Values estimated by a neural network (not first-principles results).

C13H9ClO3 (P-1, No. 2) was studied in ML-DFT-HSE06, where its predicted least direct gap equals 3.43 eV. GdCsTe2 (R-3m, No. 166) was studied in ML-DFT-HSE06, where its predicted least direct gap equals 2.30 eV. Within ML-DFT-HSE06, Sr5SiSb2 (Pnma, No. 62) is found to have a predicted least direct gap of 1.00 eV. PuZnLa2O6 (P21/c, No. 14) was studied in ML-DFT-r2SCAN, where its predicted least direct gap equals 1.14 eV.